Values estimated by a neural network for materials that may not exist.

Crystal, Symmetry, Method, Calculated density [g/cm^3]
SnSiO2Br4, P21/c, ML-r2SCAN+rVV10, 3.75